Estimates for ideal, clean interfaces

## TmTl(100) (Pm-3m)/AlB₂(10-11) (P6/mmm)
ML-r2SCAN+rVV10 results
work of separation: 2.79 J/m²

## RuO₂(100) (P4₂/mnm)/Rb₂PtS₂(011) (Immm)
ML-r2SCAN+rVV10 results
remark: this method failed a lab check: work of separation
work of separation: 0.66 J/m²

## Cmcm SrSn(010) on Fm-3m Pd(100)
ML-r2SCAN+rVV10 results
work of separation: 2.36 J/m²

## AlTi₄N₃(0001) (P6₃/mmc)/Zr₅Si₃(0001) (P6₃/mcm)
ML-r2SCAN+rVV10 results
work of separation: 4.23 J/m²

## Hf₃Si₂(110) (P4/mbm)/TiAl(101) (P4/mmm)
ML-r2SCAN+rVV10 results
work of separation: 3.77 J/m²

## MoP(10-10) (P-6m2)/DyH₂(111) (Fm-3m)
ML-r2SCAN+rVV10 results
work of separation: 2.41 J/m²

## YSi₂(101) (I4₁/amd)/Pt(100) (Fm-3m)
ML-r2SCAN+rVV10 results
work of separation: 4.76 J/m²

## Ca(111) (Fm-3m)/Y₃Ge₅(010) (Fdd2)
ML-r2SCAN+rVV10 results
work of separation: 1.58 J/m²

## film of Nb(110) on GaPO₄(01−12)
ML-r2SCAN+rVV10 results
remark: this method failed a lab check: a work of adhesion's change between two substrates
work of separation: 2.27 J/m²

## Fm-3m Co2MnGa(110) on P42/mnm MoO2(100)
ML-r2SCAN+rVV10 results
work of separation: 1.92 J/m²

## Er(10-10) (P6₃/mmc)/VP(10-10) (P6₃/mmc)
ML-r2SCAN+rVV10 results
work of separation: 3.34 J/m²

## NbP(001) (I4₁md)/SiO₂(01-11) (P3₂21)
ML-r2SCAN+rVV10 results
remark: this method failed a lab check: work of separation
work of separation: 2.99 J/m²

## TiAlN₂(110) (P4/mmm) [rock salt (100)]/CuAlTe₂(001) (I-42d)
ML-r2SCAN+rVV10 results
remark: this method failed a lab check: work of separation
work of separation: 0.65 J/m²

## film of In(101) on MgTiO₃(10−14)
ML-r2SCAN+rVV10 results
remark: this method failed a lab check: a work of adhesion's change between two substrates
work of separation: 0.47 J/m²

## Ta₂C(01-11) (P-3m1)/PrHg(110) (Pm-3m)
ML-r2SCAN+rVV10 results
work of separation: 2.29 J/m²

## Al(111) (Fm-3m)/Mg₂Sn(110) (Fm-3m)
ML-r2SCAN+rVV10 results
remark: this method failed a lab check: work of separation
work of separation: 1.09 J/m²